Im-3m Na(100) on Pn-3m Cu2O(110), fit 2 by ML-r2SCAN+rVV10 (remark: this method failed a lab check) -> interface separation energy 1.56 J/m^2
PrBiTe6 (space group Amm2), (001) surface by ML-r2SCAN+rVV10 -> γ_surf 0.18 J/m^2
InN₅Y₄ (space group No. 166) by ML-r2SCAN+rVV10 -> predicted energy gap 1.20 eV
Zr3NiBi2 (space group P4/nmm), (102) surface by ML-r2SCAN -> work function φ 3.98 eV
Ca6PtS8 (space group Fm-3m) by ML-r2SCAN -> hole effective mass mh* 1.30 m0
orthorhombic ZrGe₂(001)/monoclinic SrAl₄O₇(001) by ML-r2SCAN+rVV10 with HSE06 band edges (remark: this method failed a lab check) -> n-type barrier height 1.87 eV
amorphous As26Se62Te12 by ML-r2SCAN+rVV10 (remark: a learned potential made the glass) -> volumetric mass density 4.58 g/cm3
monolayer ZrS2 on Sb(0001) by ML-r2SCAN+rVV10 with HSE06 band edges (remark: this method failed a lab check) -> n-type barrier height 0.25 eV
amorphous PbO-Ta₂O₅-Bi₂O₃ (molar ratio 63:25.3:11.6) by ML-r2SCAN (remark: a learned potential made the glass) -> static dielectric constant 22.6
CrIS (space group No. 63) by ML-HSE06 -> predicted energy gap 1.15 eV
C₈H₂₀N₂O₂S (space group No. 15) by ML-HSE06 -> clamped-ion dielectric permittivity ε(∞) 2.42
CdTe(110) covered by NiSi by ML-r2SCAN -> areal energy density of the interface 1.34 J/m^2